Output of a DFT surrogate for known or invented materials (not first-principles results):

Crystal & Symmetry & System & Theory & Remark & Result \\
\hline
Cd$_{0.875}$Mg$_{0.125}$S/Zn$_{0.1875}$Mg$_{0.8125}$S$_{0.3125}$Se$_{0.6875}$, pseudomorphic on AlAs$_{0.625}$P$_{0.375}$(110) & - & - & ML-HSE06 + spin-orbit coupling & this method failed a lab check & valence band offset (Cd$_{0.875}$Mg$_{0.125}$S relative to Zn$_{0.1875}$Mg$_{0.8125}$S$_{0.3125}$Se$_{0.6875}$) 0.11 eV \\
rhombohedral CdAl$_2$O$_4$ & R-3m & - & ML-HSE06 with spin-orbit coupling where it matters, over all directions & - & average electron effective mass 0.39 m_e \\
tetragonal Ni$_9$GaAs$_2$ & P4/mmm & - & ML-r2SCAN & - & formation energy per atom -0.20 eV per atom \\
amorphous 53.3TiO$_2$–17.6Ta$_2$O$_5$–25.5TeO$_2$–3.6Nb$_2$O$_5$ (mol%) & - & - & ML-r2SCAN+rVV10 & a learned potential made the glass & density 5.56 g/cm³ \\
AuGeSb & P213 & - & ML-r2SCAN & - & plasma frequency 2.63 eV \\
In$_{0.625}$Ga$_{0.375}$P/AlAs$_{0.375}$P$_{0.625}$, pseudomorphic on GaAs(001) & - & - & ML-HSE06 + spin-orbit coupling & this method failed a lab check & conduction band offset (AlAs$_{0.375}$P$_{0.625}$ relative to In$_{0.625}$Ga$_{0.375}$P) -0.18 eV \\
hexagonal PrBr$_2$ & P6$_3$/mmc & (0001) surface & ML-r2SCAN+rVV10 & 4f levels left out & E$_{vac}$ − E$_{VBM}$ 4.50 eV \\
Mg2PdIn8 & P4/mmm & - & ML-r2SCAN & - & predicted VBM–CBM gap 0.00 eV \\
yttrium silver uranium sulfide Y₂Ag₂US₅ & C2/m, No. 12 & - & ML-r2SCAN+rVV10 & - & formation energy per atom -1.61 eV per atom \\
monoclinic SrSi$_7$N$_{10}$ & Pc & V$_{\mathrm{N}}^{×}$, N-rich & ML-r2SCAN & - & E$_{form}$ 4.77 eV \\
amorphous 81SiO$_2$–10.7Al$_2$O$_3$–8.3Li$_2$O (mol%) & - & - & ML-r2SCAN with HSE06's shift & a learned potential made the glass; this method failed a lab check & predicted Tauc-plot optical bandgap 6.93 eV \\
amorphous 63SiO$_2$–28.3SrO–8.7Al$_2$O$_3$ (mol%) & - & - & ML-r2SCAN & a learned potential made the glass & ΔE$_{form}$ -3.09 eV per atom \\
amorphous Co73Si27 & - & - & ML-r2SCAN & a learned potential made the glass; the modulus is about 15% above a fully relaxed glass's & Young's modulus of elasticity 179 GPa \\
Pb(001) on a Hf-terminated SrHfO$_3$(101) substrate & - & - & ML-r2SCAN+rVV10 & this method failed a lab check & interfacial work of separation 0.58 J/m² \\
amorphous B83H17 at 1.748 g/cm³ & - & - & ML-r2SCAN+rVV10 & a learned potential made the glass & Young's modulus of elasticity 162 GPa \\
amorphous 63SnO$_2$–21.9In$_2$O$_3$–15.1Lu$_2$O$_3$ (mol%) & - & - & ML-r2SCAN+rVV10 & a learned potential made the glass & Young's modulus of elasticity 119 GPa \\
GaAs$_{0.625}$P$_{0.1875}$Sb$_{0.1875}$/In$_{0.5}$Ga$_{0.5}$P, pseudomorphic on In$_{0.0625}$Al$_{0.9375}$P(001) & - & - & ML-HSE06 + spin-orbit coupling & this method failed a lab check & valence band offset (GaAs$_{0.625}$P$_{0.1875}$Sb$_{0.1875}$ relative to In$_{0.5}$Ga$_{0.5}$P) 0.74 eV \\
monoclinic SrZr$_2$F$_{10}$ & C2/c & F$_{\mathrm{i}}$ & ML-r2SCAN+rVV10 with HSE06 band edges & further charges may be stable & acceptor level (0/1-) above E$_v$ 2.43 eV \\
Pt(111) on a NiGe(111) substrate & - & - & ML-r2SCAN+rVV10 & this method failed a lab check & interfacial work of separation 3.37 J/m² \\
triclinic BeAlGe$_2$P$_2$C$_2$ & P-1 & V$_{\mathrm{C}}$ & ML-HSE06 & further charges may be stable & acceptor level (0/1-) above E$_v$ 0.87 eV \\
tetragonal CuRe$_2$O$_8$ & P-4 & - & ML-vdW-DF3-opt2 & - & formation energy per atom -1.45 eV per atom \\
cubic BaSrCaSeO$_6$ & Fm-3m & - & ML-r2SCAN & without LO-TO splitting & maximum zone-center phonon frequency (no LO-TO splitting) 761 cm^-1 \\
zinc-blende ZnTe(110)/cubic BaS(100) junction & - & - & ML-r2SCAN+rVV10 with HSE06 band edges & - & valence band offset (ZnTe relative to BaS) 1.04 eV \\
orthorhombic Hf$_3$Fe$_4$P$_4$ & Immm & (001) surface & ML-r2SCAN+rVV10 & - & surface energy σ 2.00 J/m² \\
monoclinic Na$_2$Al$_2$SnS$_6$ & C2/m & V$_{\mathrm{S}}^{×}$, S-rich & ML-r2SCAN+rVV10 & - & E$_{form}$ 2.31 eV \\
tetragonal Mo$_3$B$_2$(110) covered by monoclinic La$_2$Si$_2$O$_7$(001) & - & - & ML-r2SCAN+rVV10 & this method failed a lab check & interfacial work of separation 1.80 J/m² \\
KNbSi2O7 & P4bm & - & ML-HSE06 & - & high-frequency dielectric constant 2.87 \\
tetragonal Sn$_2$O(SeO$_4$) & P-42$_1$c & Sb$_{\mathrm{Sn}}$, Δμ at the growth limit of lowest defect ΔH$_f$ & ML-r2SCAN with HSE06 band edges & further charges may be stable & formation energy for E$_F$ in the middle of the band gap 0.70 eV \\
polar orthorhombic ZrO$_2$ & - & Co$_{\mathrm{O}}$ & ML-r2SCAN with HSE06 band edges & further charges may be stable & acceptor level (0/1-) above E$_v$ 3.66 eV \\
GaSb/a-Ti$_{0.8}$Ta$_{0.2}$O$_{2.1}$ interface & - & - & ML-r2SCAN with hybrid band edges & a learned potential made the glass; this method failed a lab check & electron barrier height 0.87 eV \\
1L WSe$_2$/W(110) interface & - & - & ML-r2SCAN+rVV10 with HSE06 band edges & this method failed a lab check & n-type SBH 0.77 eV \\
hexagonal CaHf$_3$O$_4$ & P6$_3$/mmc & (30-31) surface & ML-r2SCAN & - & workfunction 3.08 eV \\